Machine-learning estimates, not calculations

formula & system & functional & remark & (2+/3+) thermodynamic transition level above the valence band edge [eV] \\
\hline
beta-gallium sesquioxide & Ga_{i}-Ag_{Ga} associate & ML-predicted HSE & shallow levels aren't counted & 0.27 \\